Surrogate-model predictions

Formula	Theory	Remark	Result
cubic ThNiSn(110)/cubic Rb2O(110)	ML-predicted r2SCAN+rVV10	-	separation work 2.1 J/m^2
cubic CuI(110)/tetragonal CuGaS2(110)	ML-predicted r2SCAN+rVV10	-	separation work 0.3 J/m^2
tetragonal SrNb4O6(001)/rhombohedral KErTe2(10-14)	ML-predicted r2SCAN+rVV10	this method failed a lab check: work of separation	separation work 1 J/m^2
hexagonal NdGa2(0001)/cubic Pd(110)	ML-predicted r2SCAN+rVV10	-	separation work 4.3 J/m^2
Fm-3m ZrB12(100) on Cmcm InPO4(011)	ML-predicted r2SCAN+rVV10	this method failed a lab check: work of separation	separation work 2.1 J/m^2
cubic NbIr3(111)/cubic Co(100)	ML-predicted r2SCAN+rVV10	-	separation work 4.6 J/m^2
hexagonal TaSi2(10-10)/cubic Rh(111)	ML-predicted r2SCAN+rVV10	-	separation work 4.8 J/m^2
tetragonal VNi3(112)/trigonal MgI2(01-11)	ML-predicted r2SCAN+rVV10	this method failed a lab check: work of separation	separation work 1 J/m^2
P63/mmc NiSb(10-10) on Pmmn Cu3Ge(100)	ML-predicted r2SCAN+rVV10	-	separation work 1.4 J/m^2
cubic CoGa(111)/hexagonal AuSn(10-10)	ML-predicted r2SCAN+rVV10	-	separation work 2.6 J/m^2
monoclinic Nb2O5(111)/rhombohedral RbTbSe2(10-14)	ML-predicted r2SCAN+rVV10	-	separation work 0.7 J/m^2
cubic V3Sb(110)/monoclinic ZrTe3(10-1)	ML-predicted r2SCAN+rVV10	-	separation work 3.5 J/m^2
Ti(0001)–Al2SiO5(001) interface	ML-predicted r2SCAN+rVV10	this method failed a lab check: a work of adhesion's change between two substrates	ideal work of separation (W_sep) 2.2 J/m^2
hexagonal La(0001)/hexagonal Ta2GaC(0001)	ML-predicted r2SCAN+rVV10	-	separation work 3.2 J/m^2
cubic BaMoO3(100)/cubic CaS(100)	ML-predicted r2SCAN+rVV10	this method failed a lab check: work of separation	separation work 1.9 J/m^2
tetragonal Cu2HgGeS4(001)/orthorhombic FeP2(101)	ML-predicted r2SCAN+rVV10	-	separation work 1.1 J/m^2